Estimated by a model fitted to DFT

* zinc-blende boron monoarsenide, vacancy-As pair (Vac_As–As_B): ML-estimated HSE06 (remark: shallow levels aren't counted) transition level below conduction band (+1/0) 0.8 eV
* 2H-WSe2 (space group P63/mmc), Sb on W's site next to Zn on W's site: ML-estimated HSE06 binding energy (positive if they attract) (Sb_W(-1) + Zn_W(0) + h⁺ → Sb_W–Zn_W(0)) 0.4 eV
* B3 aluminium arsenide, Ca-C pair (Ca_Al–C_Al): ML-HSE06 binding energy (positive if they attract) (between neutral defects) 2.25 eV
* diamond-cubic germanium, interstitial Mn (Mnᵢ) diffusion, charge state +2: estimated r2SCAN migration barrier 0.51 eV
* 4H-SiC (space group P63mc), Be on Si's site next to Se on Si's site: ML-predicted HSE06 binding energy (positive if they attract) (Be_Si(-2) + Se_Si(+2) → Be_Si–Se_Si(0)) 2.04 eV
* h-boron nitride, Hf-Ca pair (Hf_B–Ca_B): surrogate HSE06 binding energy (positive if they attract) (Ca_B(0) + Hf_B(+1) → Ca_B–Hf_B(+1)) 1.22 eV
* cubic diamond (carbon), O-N pair (O_C–N_C): ML-predicted HSE06 (remark: shallow levels aren't counted) transition level above valence band (0/-1) 3.42 eV
* molybdenite (moly disulfide) (space group P6₃/mmc), vacancy-N pair (Vac_Mo–N_S): surrogate HSE06 (remark: shallow levels aren't counted) transition level above valence band (-1/-2) 0.9 eV
* beta-gallium sesquioxide, C-Mo pair (Cᵢ–Mo_Ga): surrogate HSE06 (remark: shallow levels aren't counted) transition level above valence band (+1/0) 3.33 eV
* monoclinic ordered Hf₀.₅Zr₀.₅O₂ (space group Pc), Li-Ge pair (Li_Zr–Ge_Zr), long-range-ordered alloy: ML-HSE06 (remark: shallow levels aren't counted) transition level above valence band (0/-1) 1.1 eV
* cubic yttrium sesquioxide, O-Cl pair (Oᵢ–Cl_O): surrogate HSE06 (remark: shallow levels aren't counted) transition level above valence band (+3/+1) 0.52 eV
* orthorhombic HfO₂ (hafnium(IV) oxide) (space group Pca2₁), N-H pair (Nᵢ–Hᵢ): surrogate HSE06 binding energy (positive if they attract) (between neutral defects) 3.6 eV
* wurtzite GaN (space group P63mc), Sn on Ga's site next to Y on Ga's site: ML-predicted HSE06 binding energy (positive if they attract) (Fermi level at the conduction band's bottom) -0.03 eV
* zinc-blende gallium monophosphide, Mn-K pair (Mnᵢ–Kᵢ): ML-estimated HSE06 binding energy (positive if they attract) (K_i(+1) + Mn_i(-1) → K_i–Mn_i(0)) 0.57 eV
* zircon-type hafnium(IV) silicate, Cu-Cl pair (Cu_Si–Cl_O): ML-predicted HSE06 binding energy (positive if they attract) (between neutral defects) 6.83 eV
* bixbyite diindium trioxide (space group Ia3̄), Ti-Ag pair (Ti_In–Ag_In): ML-HSE06 binding energy (positive if they attract) (Ag_In(-2) + Ti_In(+1) → Ag_In–Ti_In(-1)) 0.97 eV